Output of a DFT surrogate for possibly hypothetical materials:

At the ML-r2SCAN+rVV10 level, amorphous Hf54Sc17Al18C11 oxide (remark: a learned potential made the glass) shows a Young's modulus of 140 GPa.